1. bilayer Hg(OH)₂: ML-r2SCAN+rVV10 (remark: this method failed a lab check) ideal work of separation 0.545 J m-2
2. MgTe₂(110)/AlN(101̄0) heterojunction: ML-r2SCAN+rVV10 with HSE06 band edges valence-band offset (MgTe₂ minus AlN) 2.06 eV
3. Be₃AsN [Pm3̄m, no. 221]: ML-r2SCAN bulk elastic modulus 147 GPa
4. amorphous tantalum hafnium oxide (Hf/(Ta+Hf) = 0.3): ML-r2SCAN with HSE06's shift (remark: a learned potential made the glass; this method failed a lab check) estimated Tauc gap 4.74 eV
5. Y₂₁Ho₃SnS₂O₄₂ [P3̄1c, no. 163]: ML-r2SCAN, quasi-harmonic to first order direction-averaged linear expansion coefficient α_L(300 K) computed with the r2SCAN functional 7.7 ×10⁻⁶ K⁻¹
6. Cu4AuB6Ge2 [R-3m]: ML-r2SCAN estimated electronic band gap 0.00 eV
7. (110)-oriented Na₂ZnS₂ surface [Ibam, no. 72], from the bulk band edges: ML-r2SCAN IP 3.95 eV
8. Ag₂MgZrS₄ [I4̄, no. 82], point defect Va_{Zr}: ML-r2SCAN with HSE06 band edges (remark: further charges may be stable) (0/-1) charge transition level above the VBM 1.34 eV
9. Al₂GaSbAs₂ [F4̄3m, no. 216]: ML-HSE06+D3 (remark: without LO-TO splitting) highest optical phonon frequency at Γ 366 1/cm
10. CdPtTeO₆ [P312, no. 149]: ML-r2SCAN static dielectric constant ε_0 10.1
11. (011)-oriented CaPtZn surface [Imma, no. 74]: ML-r2SCAN surface energy per unit area 1.02 J m-2
12. La₃Al₄Sn [I4/mcm, no. 140]: ML-r2SCAN estimated electronic band gap 0.00 eV
13. ScAg–BeTe(110) interface: ML-r2SCAN with HSE06 band edges (remark: this method failed a lab check) electron Schottky barrier 1.22 eV
14. Fd-3m TiW(111) [bcc (111)] on P-3m1 BaMg2As2(0001): ML-r2SCAN+rVV10 with HSE06 band edges (remark: this method failed a lab check) electron Schottky barrier 0.29 eV
15. LaAlTeO₆ [P312, no. 149]: ML-r2SCAN, quasi-harmonic to first order direction-averaged linear expansion coefficient α_L(300 K) computed with the r2SCAN functional 4.0 ×10⁻⁶ K⁻¹
16. amorphous yttrium barium tantalum oxide (Ba/(Y+Ba+Ta) = 0.32, Ta/(Y+Ba+Ta) = 0.21): ML-r2SCAN (remark: a learned potential made the glass) static dielectric constant ε_0 16.8
17. (001)-oriented Ca₄GeS₅ surface [C2/m, no. 12]: ML-r2SCAN IP 5.40 eV
18. LaGa3O3 [R3m], O migration by the vacancy mechanism, path: the easiest: ML-r2SCAN on a learned potential's paths migration energy ΔE_m 0.96 eV
19. BaSiO₃(001)/MgGeN₂(100) heterojunction: ML-r2SCAN+rVV10 with HSE06 band edges valence-band offset (BaSiO₃ minus MgGeN₂) -1.95 eV
20. K(110)/C54-type TiSi₂(111) interface: ML-r2SCAN+rVV10 (remark: this method failed a lab check) work of separation W_sep 1.00 J m-2
21. NaF(100)/CsAuCl₃(001) heterojunction: ML-r2SCAN+rVV10 with HSE06 band edges valence-band offset (NaF minus CsAuCl₃) -3.14 eV
22. film of crystalline PdN on a-HfO₂, with 2 interfacial O atoms per nm²: ML-r2SCAN (remark: a learned potential made the glass) work of separation W_sep without relaxation 2.37 J m-2
23. P2/c MgWO4(010) on F-43m ZnS(100): ML-r2SCAN+rVV10 (remark: this method failed a lab check) work of separation W_sep 0.68 J m-2
24. In(001)/ML HfS₂: ML-r2SCAN+rVV10 ideal work of separation (unrelaxed) 0.45 J m-2